Output of a DFT surrogate for known or invented materials (not first-principles results)

[ML-r²SCAN] Ba7NpBN8 (space group Cm): effective mass of a hole (m*h) = 2.4 m_e